Machine-learning estimates, not calculations

[estimated HSE06] wurtzite GaN (P63mc), interstitial Be next to a Co_i interstitial: defect-pair binding energy for Be_i(+2) + Co_i(+2) → Be_i–Co_i(+4) = -1.44 eV
[ML-predicted HSE06] hexagonal BN, Cl_N-Cu_i pair (remark: shallow levels aren't counted): thermodynamic charge transition level (0/-1) from the valence band = 4.71 eV
[ML-estimated HSE06] monoclinic HfO2 (P21/c), Mg_Hf-Mn_Hf pair: binding energy for all-neutral constituents = 0.74 eV
[ML-HSE06] 4H-SiC, Na_C-Se_Si pair (remark: shallow levels aren't counted): position of the +1/0 level above the VBM = 1.29 eV
[ML-predicted HSE06] m-ZrO2, C substituting for Zr and Se occupying one O site side by side: energy lowering upon pairing, C_Zr(0) + Se_O(0) → C_Zr–Se_O(0) = 2.07 eV
[surrogate hybrid DFT (HSE06)] diamond cubic silicon, pair made of a vanadium interstitial and an Al substitutional: association energy (> 0 is attractive) for (Al_Si-vanadium_i)^•• formed from Al_Si′ + vanadium_i^•• + h⁺ = 1.19 eV
[ML-HSE06] β-Ga2O3, Cd on Ga's site next to Re on Ga's site: binding energy for Cd_Ga(-1) + Re_Ga(+3) → Cd_Ga–Re_Ga(+2) = 1.23 eV
[surrogate HSE06] wurtzite ZnO, complex of substitutional As on the O sublattice and substitutional C on the Zn sublattice: binding energy when E_F lies at the conduction band's bottom = 2.38 eV